These calculated values have been blurred a little, so none is exact

With approximate HSE06, we obtain for Al on Ga's site next to interstitial Ga in β-Ga2O3 (space group C2/m) a binding energy (Fermi level at the conduction band's bottom) of 0.23 eV.